Typical value at room temperature, ML-estimated maximum zone-centre phonon frequency of ZrPCl [R-3m]: 376 wavenumbers